Crystal	Space group	System	Method	Remark	Result
K3CrF6	Fm-3m, No. 225	-	ML-r²SCAN+U	-	mean electron effective mass 5.6 m_e
ZrRhCoAl	F-43m	-	ML-r2SCAN	-	shear modulus 82 GPa
β-Al0.75In0.5Ga0.75O3–β-Al1.5In0.5O3 heterointerface, strained to β-Ga2O3 (−201)	-	-	an ML model of a dielectric-dependent hybrid+SOC	this method failed a lab check	hole barrier from the first layer into the second 0.36 eV
β-In0.25Ga1.75O3/β-Al0.75Ga1.25O3 on β-Al0.5Ga1.5O3(010)	-	-	an ML model of a dielectric-dependent hybrid+SOC	this method failed a lab check	hole barrier from the first layer into the second -0.03 eV
YAu3In3	Pmmn, No. 59	-	ML-PBEsol+SOC	-	phonon-limited resistivity at 300 K 27.9 μΩ cm
GaAlS3	Cc, No. 9	-	ML-r²SCAN+rVV10	-	mean lattice thermal conductivity with one isotope of each element at 300 K by the Boltzmann equation in r2SCAN 8.9 W/(m K)
FeGeP6	C2/m	-	ML-r2SCAN	-	estimated band gap 0.00 eV
F in Ni at 550 K	-	-	ML-r2SCAN	-	free energy of segregation to grain boundaries -1.46 eV
non-crystalline Mo58B32P10	-	-	ML-r2SCAN	a learned potential made the glass; the modulus is about 15% above a fully relaxed glass's	Young's modulus 244 GPa
Sr5Nb2O10	C2221, No. 20	-	ML-r2SCAN	-	hole mass 8.3 m_e
magnesium chromate	Cmcm, No. 63	Al substituting for Mg (Al_Mg)	ML-r²SCAN with HSE06 band edges	further charges may be stable	transition level above valence band (+1/0) 2.74 eV
Sc12LaSi3	P4/mmm, No. 123	-	ML-r2SCAN	-	plasma frequency 2.09 eV
Mo3B2(100) contact to La2SiO5(100)	-	-	ML-r²SCAN+rVV10 with HSE06 band edges	this method failed a lab check	electron barrier 2.03 eV
(1 0 2) NiSc3Pd surface	Pnma, No. 62	-	ML-r2SCAN	-	work function 3.30 eV
Ba2ZrGa2O7	P-421m	-	ML-r²SCAN and HSE06	-	static dielectric constant 11.3
AlGaAs2(112) [zincblende (110)]/ScNbO4(11-1) junction	-	-	ML-r²SCAN+rVV10	this method failed a lab check	work of separation 0.84 J/m²